Estimates for ideal, clean interfaces

We ran ML-r2SCAN+rVV10 on R-3m Pt2Te3(0001) on Pnnm Bi2O2S(021) (remark: this method failed a lab check: work of separation) and found that its work of separation per unit area is 0.3 J m⁻².